ML-r2SCAN gives LiSi$_3$N$_4$ (Pbcn) a F$_{vib}$(600 K) of 43 meV/atom.

ML-r2SCAN+rVV10 and r2SCAN gives BaSrTe2 (R-3m) an intensity of the strongest infrared line of 339 km/mol.

ML-r2SCAN gives calcium rhodium gallium silicide (CaRhGa$_4$Si$_2$) (P4/mmm) an incompressibility K of 93 GPa.

ML-r2SCAN+rVV10 predicts that tetragonal BaHI(001) on top of B1 MgO(100), coincidence cell 2 has a minimum distance across the interface d$_{min}$ of 3.29 angstrom.

ML-r2SCAN gives InAg2Pr (#225) a lowest plasmon excitation energy of 11.5 eV.

ML-r2SCAN gives ordered Hf$_{0.5}$Ti$_{0.5}$Rh (P4/mmm) a cohesive energy per atom of 6.32 eV per atom.

ML-r2SCAN gives intermetallic Y$_3$Rh (Pnma) an ω$_p$,max of 1.94 eV.

ML-r2SCAN+rVV10 predicts that ordered Al$_{0.5}$Ga$_{0.5}$Sb (I$\bar{4}$2d) has a constant-volume specific heat capacity at 298 K of 0.272 J/(g K).